| crystal | space group | system | method | remark | result |
|---|---|---|---|---|---|
| 1L-BiOBr/NiTe2 interface | - | - | ML-r2SCAN+rVV10 with HSE06 band edges | this method failed a lab check | Schottky barrier height for electrons -0.15 eV |
| tetragonal Pd2La2O5 | P42/m | zirconium on the lanthanum site (Zr_La) | ML-DD-RSH-CAM | further charges may be stable | (0/+) CTL above the VBM 2.68 eV |
| Pca21 PtGeSe(010) on F-43m BN(110) | - | - | ML-r2SCAN+rVV10 | this method failed a lab check | separation work 0.42 J m⁻² |
| monoclinic ZrO2 | P21/c | (001)-oriented surface, from the bulk band edges | ML-DFT-HSE06 | - | E_vac − E_VBM 8.32 eV |